ML estimates for known or invented materials.

ML-r²SCAN run on MnIr₃Al₂ (No. 164) finished: largest local spin moment inside an integration sphere = 3.84 Bohr magnetons
ML-r²SCAN run on Y₂MnRh₄Ga₃ (No. 115) finished: largest local spin moment inside an integration sphere = 3.80 Bohr magnetons
ML-r²SCAN run on V₃Rh₅ (No. 65) finished: largest local spin moment inside an integration sphere = 0.87 Bohr magnetons
ML-r²SCAN run on Mg2MnH6 (Fm-3m) finished: largest local spin moment inside an integration sphere = 0.70 Bohr magnetons
ML-r²SCAN run on EuNiSbF (No. 129) finished: largest local spin moment inside an integration sphere = 6.86 Bohr magnetons
ML-r²SCAN run on GdCuO2 (R-3m) finished: largest local spin moment inside an integration sphere = 6.91 Bohr magnetons
ML-r²SCAN+U run on V4As4Pb2S5O15 (Pnma) finished: largest local spin moment inside an integration sphere = 1.62 Bohr magnetons
ML-r²SCAN run on VCo3Cu2 (Cmmm) finished: largest local spin moment inside an integration sphere = 1.60 Bohr magnetons
ML-r²SCAN run on Pd₆CrMn₂ (No. 12) finished: largest local spin moment inside an integration sphere = 4.03 Bohr magnetons
ML-r²SCAN run on Ba8Sr4Ga9Si12Ru3 (Pmmm) finished: largest local spin moment inside an integration sphere = 0.27 Bohr magnetons
ML-r²SCAN run on O₃Ti₂Cu₃ (No. 193) finished: largest local spin moment inside an integration sphere = 0.39 Bohr magnetons
ML-r²SCAN run on WNbMnSb (No. 160) finished: largest local spin moment inside an integration sphere = 2.84 Bohr magnetons
ML-r²SCAN run on SrRuTaO6 (P312) finished: largest local spin moment inside an integration sphere = 1.59 Bohr magnetons
ML-r²SCAN run on YCo₂RhB₂ (No. 65) finished: largest local spin moment inside an integration sphere = 0.78 Bohr magnetons
ML-r²SCAN run on Mn4Al6VGa (P21/m) finished: largest local spin moment inside an integration sphere = 3.14 Bohr magnetons
ML-r²SCAN run on Y₃HfAlCd₉Mo₄ (No. 123) finished: largest local spin moment inside an integration sphere = 0.55 Bohr magnetons
ML-r²SCAN run on ZrAl₂V₁₂Zn₄Cu₅ (No. 123) finished: largest local spin moment inside an integration sphere = 1.54 Bohr magnetons
ML-r²SCAN+U run on Mn₂SnSiO₆ (No. 122) finished: largest local spin moment inside an integration sphere = 4.19 Bohr magnetons
ML-r²SCAN run on Zn₂InFe₇Pd₃Au₃ (No. 139) finished: largest local spin moment inside an integration sphere = 3.14 Bohr magnetons
ML-r²SCAN run on La2NiSn2 (C2/m) finished: largest local spin moment inside an integration sphere = 0.24 Bohr magnetons
ML-r²SCAN+U run on Mn₂Zn₁₀NiIrF₃₀ (No. 7) finished: largest local spin moment inside an integration sphere = 4.17 Bohr magnetons
ML-r²SCAN+U run on Rb₃MnY₃ (No. 14) finished: largest local spin moment inside an integration sphere = 3.83 Bohr magnetons
ML-r²SCAN run on UMnRu₂Se₅S₂ (No. 63) finished: largest local spin moment inside an integration sphere = 3.60 Bohr magnetons
ML-r²SCAN run on Cs₂CrH₅ (No. 123) finished: largest local spin moment inside an integration sphere = 2.27 Bohr magnetons
ML-r²SCAN+U run on CuNi(O₂)₂ (No. 2) finished: largest local spin moment inside an integration sphere = 0.93 Bohr magnetons
ML-r²SCAN+U run on Li₄InMnO₆ (No. 5) finished: largest local spin moment inside an integration sphere = 2.63 Bohr magnetons
ML-r²SCAN run on NiCu₅Ga₂ (No. 123) finished: largest local spin moment inside an integration sphere = 0.32 Bohr magnetons
ML-r²SCAN run on YMn₂Si₂ (No. 139) finished: largest local spin moment inside an integration sphere = 2.96 Bohr magnetons
ML-r²SCAN run on IrCr₃Be₄ (No. 44) finished: largest local spin moment inside an integration sphere = 2.39 Bohr magnetons
ML-r²SCAN+U run on Ba₄Cu₃HfO₉ (No. 223) finished: largest local spin moment inside an integration sphere = 0.52 Bohr magnetons
ML-r²SCAN run on NiMn5Cu4 (P4/mmm) finished: largest local spin moment inside an integration sphere = 3.93 Bohr magnetons
ML-r²SCAN run on Mn4VSe8 (C2/m) finished: largest local spin moment inside an integration sphere = 3.94 Bohr magnetons